Rough figures, taken from calculations and perturbed at random.

System: the Sr-Si pair (Sr_Hf–Si_Hf) in monoclinic HfO2 (P21/c) (remark: some electrons of Si_Hf–Sr_Hf(-4) may be the host's own); functional: approximate HSE06; metastable (−3/−4) CTL below the CBM: about 0.39 eV.
The approximate HSE06 number for the metastable (+4/+3) CTL below the CBM of the P-Ca pair (P_N–Ca_Ga) in hexagonal GaN (remark: Ca_Ga–P_N can rearrange into a lower defect) is about 2.72 eV.
At the approximate HSE06 level, the metastable (+1/0) CTL below the CBM for the O-N pair (O_i–N_C) in 4H-CSi is about 0.28 eV.
The approximate HSE06 value of the metastable (0/−1) CTL below the CBM for the Cu-B pair (Cu_i–B_Si) in quartz (O2Si) (P3221) is 0.27 eV.
Using approximate HSE06, we find that the metastable (0/−1) CTL below the CBM for the N-F pair (N_O–F_O) in cubic O3Y2 is about 0.1 eV.
Approximate HSE06 puts the metastable (0/−1) CTL below the CBM for the O-O pair (O_N–O_N) in wurtzite AlN at about 0.9 eV.
According to approximate HSE06, the metastable (0/−1) CTL below the CBM for the Sn-Ca pair (Sn_Hf–Ca_Hf) in monoclinic HfO2 (P21/c) (remark: the host may rearrange around Ca_Hf–Sn_Hf(0)) equals 4.15 eV.
At the approximate HSE06 level, the metastable (+1/0) CTL below the CBM for the vacancy-N pair (V_Zn–N_O) in wurtzite OZn (P63mc) (remark: N_O–v_Zn can rearrange into a lower defect) is 0.5 eV.
The approximate HSE06 result for the metastable (+3/+2) CTL below the CBM of S on O's site next to Ti on Ga's site in β-Ga2O3 (C2/m) is 2.30 eV.
As for C on O's site next to La on Zr's site in monoclinic ZrO2 (P21/c), the metastable (+1/0) CTL below the CBM with approximate HSE06 comes out at 1.70 eV.
The approximate HSE06 functional places the metastable (+1/0) CTL below the CBM for N on O's site next to interstitial H in monoclinic ZrO2 (P21/c) at about 4.3 eV.
Entry for the Ta-C pair (Ta_Hf–C_O) in monoclinic HfO2 (P21/c): approximate HSE06 metastable (0/−1) CTL below the CBM = 2.9 eV.
Note that the approximate HSE06 metastable (0/−1) CTL below the CBM for the vacancy-As pair (V_Cd–As_Te) in zinc-blende CdTe (remark: the host may rearrange around As_Te–v_Cd(0); the host may rearrange around As_Te–v_Cd(-1); As_Te–v_Cd can rearrange into a lower defect) is about 1.2 eV.
Entry for B on Be's site next to a vacancy of O in wurtzite BeO (P63mc) (remark: B_Be–v_O can rearrange into a lower defect): approximate HSE06 metastable (+1/0) CTL below the CBM = about 2.65 eV.
Approximate HSE06 predicts the metastable (+1/0) CTL below the CBM for the H-Ge pair (H_i–Ge_Ga) in β-Ga2O3 to be 0.98 eV.
At the approximate HSE06 level, the metastable (+1/0) CTL below the CBM for the H-H pair (H_i–H_i) in ferroelectric orthorhombic HfO2 is 3.55 eV.
